According to ML-r²SCAN, Pb on ZnO(10-10) has a specific interface energy γi of 0.81 J/m2.
At the ML-r²SCAN level, InAlP2(001) covered by Nb3Pb shows a specific interface energy γi of 0.00 J/m2.
At the ML-r²SCAN level, Cd2SeTe(001) covered by Zr2Si shows a specific interface energy γi of -0.01 J/m2.
According to ML-r²SCAN, β-Ga2O3(010) covered by ZrGa has a specific interface energy γi of -0.13 J/m2.
At the ML-r²SCAN level, AlGaAs2(110) covered by WSi2 shows a specific interface energy γi of 1.97 J/m2.
At the ML-r²SCAN level, AlN(000-1) covered by Pd2Ge shows a specific interface energy γi of 2.30 J/m2.
At the ML-r²SCAN level, InP(110) covered by CoSn2 shows a specific interface energy γi of 0.67 J/m2.
At the ML-r²SCAN level, Mo on AlN(000-1) shows a specific interface energy γi of 2.90 J/m2.